Short answer: ML-estimated second-order elastic constant C11 of Nb₃Pt₇ is 370 GPa.
Zr₂.₂₅Nb₀.₇₅Al is associated with an ML-estimated C_11 of 146 GPa.
Worth remembering: RbNaHgCl3 has an ML-estimated C11 of 31.2 GPa.
The ML-estimated C11 of MnNbV is on the order of 258 GPa.